| crystal | space group | functional | shear modulus [GPa] |
|---|---|---|---|
| Sr2YS3 | I4/mmm | ML-r2SCAN meta-GGA | 43.1 |
| sodium cadmium chloride (Na2CdCl4) | Pbam | ML-r2SCAN+rVV10 | 13.4 |
| intermetallic TbLiMo2 | I41md | ML-r2SCAN meta-GGA | 31.5 |
| B3 C1 N2 Rb2 Sr1 | P1 | ML-r2SCAN+rVV10 | 19.9 |
| Al2 Ca3 F2 O13 Si3 Sn1 | P-1 | ML-r2SCAN meta-GGA | 72 |
| rhodium titanium chloride (Rh2Ti3Cl18) | I4122 | ML-r2SCAN+rVV10 | 9.0 |
| intermetallic Sr2AgNi3Sn4 | P-4m2 | ML-r2SCAN meta-GGA | 28.5 |
| bismuth copper tin sulfide (BiCuSnS4) | Imma | ML-r2SCAN meta-GGA | 26.9 |
| Ca2 Lu6 Na4 O3 Se9 | C2 | ML-DFT (PBEsol) | 35.5 |
| Ir8Ru | C2 | ML-r2SCAN+rVV10 | 235 |
| Ba3La2Mn3C4O15 | P-1 | ML-r2SCAN meta-GGA | 35.8 |
| Ta2W2FeAl4 | C2/m | ML-r2SCAN meta-GGA | 100 |
| zirconium aluminum palladium germanide (Zr2AlPd4Ge3) | R-3m | ML-r2SCAN meta-GGA | 42.2 |
| Hg1 Se22 Si4 Ti12 | Pna21 | ML-r2SCAN+rVV10 | 31.8 |
| As1 O4 Zr1 | P-1 | ML-r2SCAN meta-GGA | 40.8 |
| intermetallic LaMgSn2 | P4/mmm | ML-r2SCAN meta-GGA | 27.4 |
| In5Ga5Rh4 | Imm2 | ML-r2SCAN meta-GGA | 39.4 |
| Li3Ca2Al2IO10 | P21 | ML-r2SCAN meta-GGA | 54 |
| yttrium titanium oxide (Y2Ti3O9) | Pbcn | ML-r2SCAN meta-GGA | 88 |
| Cd6 Cr1 F6 O6 | R-3 | ML-r2SCAN meta-GGA | 27.2 |
| barium thiosilicate | P212121 | ML-r2SCAN meta-GGA | 18.2 |
| intermetallic ScIrPd2 | P4/mmm | ML-DFT (PBEsol) | 89 |
| barium calcium tantalum germanide (Ba32Ca40TaGe7) | P4/mmm | ML-r2SCAN meta-GGA | 9.1 |
| ScSi26C27 | Fm-3m | ML-DFT (PBEsol) | 200 |